# Learned estimates of DFT results for materials that may not exist (not simulated directly)

[ML-DFT-r2SCAN] cubic B6 Fe21 Nb2 [Fm-3m]: shear modulus = 98 GPa